Machine-learning estimates, not calculations

formula  space group  system  theory  result
4H-SiC  P63mc  substitutional nitrogen on the carbon sublattice beside magnesium in place of one carbon atom  ML-HSE06  binding energy (positive if they attract) (between neutral defects) 2.73 eV
HfO2  Pca21  Ti at a site normally held by Hf paired with the Na_i defect at nearest-neighbour distance  ML-estimated HSE06  binding energy (positive if they attract) (Fermi level at mid-gap) 0.35 eV